Machine-learning estimates, not calculations

{"formula": "3C-SiC", "sg": "F-43m", "case": "B on C's site next to interstitial Mn", "xc": "surrogate DFT-HSE06", "remark": "shallow levels aren't counted", "(2+/1+) charge transition level above the VBM [eV]": 0.89}
{"formula": "hafnia", "sg": "Pca2_1", "case": "W–W complex (WHf–WHf)", "xc": "estimated DFT-HSE06", "remark": "shallow levels aren't counted", "(3+/2+) charge transition level above the VBM [eV]": 2.81}
{"formula": "corundum (aluminum oxide)", "case": "C–S complex (CO–SO)", "xc": "ML-estimated DFT-HSE06", "remark": "shallow levels aren't counted", "(1+/0) charge transition level above the VBM [eV]": 3.17}
{"formula": "InGaZnO4", "sg": "P2/m", "case": "Li on Ga's site next to Y on Zn's site, an ordered alloy", "xc": "estimated DFT-HSE06", "remark": "shallow levels aren't counted", "(1+/0) charge transition level above the VBM [eV]": 0.5}
{"formula": "alpha-quartz silica", "sg": "P3_221", "case": "C–Sb complex (CO–SbSi)", "xc": "ML-DFT-HSE06", "remark": "shallow levels aren't counted", "(1-/3-) charge transition level above the VBM [eV]": 7.11}
{"formula": "wurtzite aluminum nitride", "case": "As–B complex (AsN–BAl)", "xc": "ML-estimated DFT-HSE06", "remark": "shallow levels aren't counted", "(3+/2+) charge transition level above the VBM [eV]": 0.61}
{"formula": "wurtzite gallium nitride", "case": "P–W complex (PN–WGa)", "xc": "ML-predicted DFT-HSE06", "remark": "shallow levels aren't counted", "(3+/2+) charge transition level above the VBM [eV]": 1.16}
{"formula": "hexagonal boron nitride", "case": "Al–Sn complex (AlB–SnB)", "xc": "surrogate DFT-HSE06", "remark": "shallow levels aren't counted", "(1-/2-) charge transition level above the VBM [eV]": 5.46}